Predictions of a model fitted to DFT for materials that may not exist

With ML-HSE06 hybrid DFT, we obtain for NaAgCeCl6 (P-31c) a predicted VBM–CBM gap of 2.00 eV.
Calculations on H6C18I9N2Cl9 (P3) with ML-HSE06 hybrid DFT yield a predicted VBM–CBM gap of 3.31 eV.
With ML-HSE06 hybrid DFT, we obtain for CaY3As4 (P2/c) a predicted VBM–CBM gap of 0.00 eV.
With ML-HSE06 hybrid DFT, we obtain for Ag2ZnSnTeO3 (Amm2) a predicted VBM–CBM gap of 0.04 eV.
With ML-HSE06 hybrid DFT, we obtain for Li2ZnN2H2 (Pbcn) a predicted VBM–CBM gap of 3.23 eV.
With ML-HSE06 hybrid DFT, we obtain for Tm2CdO2Cl4 (P-3m1) (remark: 4f levels left out) a predicted VBM–CBM gap of 5.04 eV.
Calculations on Sr2ZnOsO6 (Cc) with ML-HSE06 hybrid DFT yield a predicted VBM–CBM gap of 1.19 eV.
Calculations on MnHfF6 (Fm-3m) with ML-HSE06 hybrid DFT yield a predicted VBM–CBM gap of 6.17 eV.
Calculations on Cs3RbMg7Bi3P3 (P-1) with ML-HSE06 hybrid DFT yield a predicted VBM–CBM gap of 1.32 eV.
Calculations on Sc2Fe8P6Ru4Pt (Cmmm) with ML-HSE06 hybrid DFT yield a predicted VBM–CBM gap of 0.00 eV.
Calculations on CaLaCo2Sb2As3 (P-1) with ML-HSE06 hybrid DFT yield a predicted VBM–CBM gap of 0.00 eV.
With ML-HSE06 hybrid DFT, we obtain for LiSbSe2 (R-3m) a predicted VBM–CBM gap of 1.12 eV.
With ML-HSE06 hybrid DFT, we obtain for Cu2IKTeO3 (P1) a predicted VBM–CBM gap of 2.61 eV.
Calculations on InGaTe2 (P2/m) with ML-DD-r2SCANH with spin-orbit coupling yield a predicted VBM–CBM gap of 1.39 eV.
Calculations on Y7PbSi8O27N (P1) with ML-PBE0 yield a predicted VBM–CBM gap of 3.76 eV.
With ML-HSE06 hybrid DFT, we obtain for C6H8CdN10S2 (P21/c) a predicted VBM–CBM gap of 4.75 eV.